Rough figures, taken from calculations and perturbed at random

{"formula": "HZO (HfZrO₄)", "sg": "#7", "case": "W substituting for Hf complexed with La substituting for Zr (W_Hf–La_Zr), compositionally ordered alloy", "xc": "approximate HSE06", "remark": "La_Zr–W_Hf(-7) may not be converged; some electrons of La_Zr–W_Hf(-7) may be the host's own; the host may rearrange around La_Zr–W_Hf(-7); some electrons of W_Hf(-6) may be the host's own; W_Hf(-6) may not be converged; the host may rearrange around W_Hf(-6)", "complex binding energy ((La_Zr-W_Hf)⁷⁻ formed from La_Zr⁻ + W_Hf⁶⁻, isolated defects minus complex) [eV]": -0.38}
{"formula": "ZnTe", "sg": "F-43m", "case": "vacancy of Te next to a vacancy of Zn", "xc": "approximate HSE06", "ε(0/2-) − Ev [eV]": 1.36}
{"formula": "β-silicon nitride", "case": "Ti substituting for Si complexed with C substituting for Si (Ti_Si–C_Si)", "xc": "approximate HSE06", "remark": "some electrons of C_Si–Ti_Si(-4) may be the host's own; C_Si–Ti_Si(-4) may not be converged", "Ec − ε(3-/4-) [eV]": 0.81}
{"formula": "zinc-blende boron nitride", "case": "missing N atom complexed with Be substituting for B (v_N–Be_B)", "xc": "approximate HSE06", "remark": "v_N can rearrange into a lower defect", "complex binding energy ((Be_B-v_N)⁺ formed from Be_B⁻ + v_N²⁺, isolated defects minus complex) [eV]": 1.78}
{"formula": "wurtzite aluminum nitride", "case": "N self-interstitial complexed with Y substituting for Al (Nᵢ–Y_Al)", "xc": "approximate HSE06", "acceptor ionization energy (0/-) [eV]": 2.44}
{"formula": "YOF", "sg": "R-3m", "case": "La migration by the interstitial mechanism, rhombohedral, charge +3", "xc": "approximate r2SCAN", "remark": "In r2SCAN the search met a form with two or more host atoms on other elements' sites, 3.7 eV under the path's top", "barrier to migration along the (0 0 1) plane [eV]": 4.02}
{"formula": "4H-silicon carbide", "case": "O interstitial complexed with Cl substituting for C (Oᵢ–Cl_C)", "xc": "approximate HSE06", "complex binding energy (EF at the CBM, isolated defects minus complex) [eV]": 1.45}
{"formula": "monoclinic hafnium oxide", "case": "S substituting for O complexed with Nb substituting for Hf (S_O–Nb_Hf)", "xc": "approximate HSE06", "remark": "Nb_Hf–S_O(+7) may not be converged; the host may rearrange around S_O(+6); S_O(+6) may not be converged; a level of Nb_Hf–S_O may be missing", "complex binding energy ((Nb_Hf-S_O)⁷⁺ formed from Nb_Hf⁺ + S_O⁶⁺, isolated defects minus complex) [eV]": -1.55}
{"formula": "beta-Ga2O3", "sg": "C2/m", "case": "S on O's site next to a vacancy of Ga", "xc": "approximate HSE06", "remark": "S_O–v_Ga can rearrange into a lower defect", "acceptor ionization energy (0/-) [eV]": 3.06}
{"formula": "zircon-type hafnium silicate", "case": "H interstitial complexed with La substituting for Hf (Hᵢ–La_Hf)", "xc": "approximate HSE06", "complex binding energy ((La_Hf-Hᵢ)²⁻ formed from La_Hf⁻ + Hᵢ⁻, isolated defects minus complex) [eV]": -0.3}
{"formula": "tetragonal strontium titanate", "case": "missing Sr atom complexed with Na substituting for Sr (v_Sr–Na_Sr)", "xc": "approximate HSE06", "remark": "sensitive to the host's soft mode; the perfect host can distort, which the reference lacks; the host may rearrange around Na_Sr–v_Sr(0); the host may rearrange around v_Sr(0)", "complex binding energy (neutral defects, isolated defects minus complex) [eV]": 0.49}
{"formula": "zirconium silicate (ZrSiO₄)", "sg": "#141", "case": "zirconium–oxygen divacancy (v_Zr–v_O)", "xc": "approximate HSE06", "remark": "v_O–v_Zr(-4) may not be converged; v_Zr(-4) may not be converged", "complex binding energy ((v_O-v_Zr)⁴⁻ formed from v_O⁰ + v_Zr⁴⁻, isolated defects minus complex) [eV]": 0.1}
{"formula": "sinoite (disilicon dinitride oxide)", "case": "missing O atom complexed with B substituting for Si (v_O–B_Si)", "xc": "approximate HSE06", "complex binding energy ((B_Si-v_O)⁺ formed from B_Si⁻ + v_O²⁺, isolated defects minus complex) [eV]": 3.95}
{"formula": "C", "sg": "Fd-3m", "case": "As on C's site next to P on C's site", "xc": "approximate HSE06", "remark": "As_C–P_C(-1) has rearranged away from the named sites; the host may rearrange around As_C–P_C(-1)", "complex binding energy ((As_C-P_C)⁻ formed from As_C⁰ + P_C⁰ + e⁻, isolated defects minus complex) [eV]": 2.7}
{"formula": "zinc-blende gallium arsenide", "case": "missing Ga atom complexed with S substituting for As (v_Ga–S_As)", "xc": "approximate HSE06", "Ec − ε(0/-) [eV]": 1.13}
{"formula": "hexagonal gallium nitride", "case": "Be interstitial complexed with Be substituting for Ga (Beᵢ–Be_Ga)", "xc": "approximate HSE06", "complex binding energy (EF at midgap, isolated defects minus complex) [eV]": 2.23}
{"formula": "IGZO (InGaZnO₄)", "sg": "#10", "case": "F interstitial complexed with Hf substituting for In (Fᵢ–Hf_In), compositionally ordered alloy", "xc": "approximate HSE06", "remark": "Hf_In–F_i(+2) can rearrange into a lower defect; the host may rearrange around Hf_In–F_i(+1); Hf_In–F_i can rearrange into a lower defect", "ε(2+/+) − Ev [eV]": 0.54}
{"formula": "fluorite-type calcium fluoride", "sg": "#225", "case": "Tiᵢ diffusion, q = +2, unpaired electrons: 2", "xc": "approximate HSE06", "3D migration barrier [eV]": 3.59}
{"formula": "ordered zinc-blende InGaAs₂", "sg": "#115", "case": "Heᵢ diffusion, q = 0", "xc": "approximate r2SCAN", "barrier to migration along the (0 0 1) plane [eV]": 0.73}
{"formula": "α-quartz silica", "case": "Mg substituting for Si complexed with Mg substituting for Si (Mg_Si–Mg_Si)", "xc": "approximate HSE06", "remark": "Mg_Si–Mg_Si(-4) may not be converged; Mg_Si–Mg_Si can rearrange into a lower defect", "complex binding energy ((Mg_Si-Mg_Si)⁴⁻ formed from Mg_Si²⁻ + Mg_Si²⁻, isolated defects minus complex) [eV]": -2.92}
{"formula": "bixbyite In2O3", "sg": "Ia-3", "case": "C on O's site next to F on O's site", "xc": "approximate HSE06", "remark": "the host may rearrange around C_O–F_O(+5); C_O–F_O(+5) may not be converged", "ε(5+/3+) − Ev [eV]": 1.77}
{"formula": "wurtzite BeO", "sg": "P63mc", "case": "vacancy of O next to a vacancy of O", "xc": "approximate HSE06", "complex binding energy ((v_O-v_O)⁺ formed from v_O⁰ + v_O⁺, isolated defects minus complex) [eV]": 0.51}
{"formula": "diamond-cubic germanium", "case": "In–vacancy pair (v_Ge–In_Ge)", "xc": "approximate HSE06", "complex binding energy ((In_Ge-v_Ge)³⁻ formed from In_Ge⁻ + v_Ge²⁻, isolated defects minus complex) [eV]": 1.34}
{"formula": "alpha-quartz germanium dioxide", "sg": "#152", "case": "N substituting for O complexed with Al substituting for Ge (N_O–Al_Ge)", "xc": "approximate HSE06", "ε(+/0) − Ev [eV]": 1.96}
{"formula": "bcc niobium", "sg": "#229", "case": "Zn–vacancy pair moving on the Nb sublattice", "xc": "approximate r2SCAN", "3D migration barrier [eV]": 0.91}
{"formula": "2H-MoS2", "sg": "P63/mmc", "case": "F on S's site next to Re on Mo's site", "xc": "approximate HSE06", "acceptor ionization energy (0/-) [eV]": 1.43}
{"formula": "zinc-blende GaP", "sg": "F-43m", "case": "Te on P's site next to interstitial H", "xc": "approximate HSE06", "remark": "Te_P–H_i(+2) is lower with its parts further apart", "Ec − ε(2+/0) [eV]": 1.29}
{"formula": "cubic yttrium oxide", "sg": "#206", "case": "H interstitial complexed with N substituting for O (Hᵢ–N_O)", "xc": "approximate HSE06", "complex binding energy ((N_O-Hᵢ)²⁻ formed from N_O⁻ + Hᵢ⁻, isolated defects minus complex) [eV]": -0.06}
{"formula": "zinc-blende indium phosphide", "case": "H interstitial complexed with a H interstitial (Hᵢ–Hᵢ)", "xc": "approximate HSE06", "complex binding energy (neutral defects, isolated defects minus complex) [eV]": 1.93}
{"formula": "rhombohedral lanthanum aluminate", "sg": "#167", "case": "missing O atom complexed with Mg substituting for Al (v_O–Mg_Al)", "xc": "approximate HSE06", "complex binding energy (neutral defects, isolated defects minus complex) [eV]": 3.74}
{"formula": "2H-tungsten diselenide", "sg": "#194", "case": "missing Se atom complexed with P substituting for Se (v_Se–P_Se)", "xc": "approximate HSE06", "complex binding energy ((P_Se-v_Se)⁰ formed from P_Se⁰ + v_Se⁰, isolated defects minus complex) [eV]": 0.08}
{"formula": "rutile titanium dioxide", "sg": "#136", "case": "Hf–vacancy pair moving on the Ti sublattice, q = -4", "xc": "approximate HSE06", "Em along [0 0 1] [eV]": 2.61}